ML estimates for real and hypothetical materials:

Compound & Space group & Functional & C12 [GPa] \\
\hline
Sr2Tc3O8 & P63mc & ML-r²SCAN+U & 107 \\
La6Mg23B & Fm-3m & ML-DFT-r2SCAN & 29 \\
Mo$_{3}$NZr$_{3}$ & Cmcm, #63 & ML-DFT-r2SCAN & 138 \\
Co$_{2}$Ga$_{4}$Y & Pmc2$_{1}$, #26 & ML-DFT-r2SCAN & 72 \\
MoWTeSe3 & Pm & ML-r²SCAN+rVV10 & 32 \\
Na$_{2}$NiO$_{6}$Te & P-1, #2 & ML-r²SCAN+U & 51 \\
Ba$_{5}$CuGe$_{2}$ & Pmna, #53 & ML-DFT-r2SCAN & 14 \\
Al$_{2}$Cr$_{2}$Cu$_{5}$O$_{20}$W$_{2}$ & Pn-3, #201 & ML-r²SCAN+U & 125 \\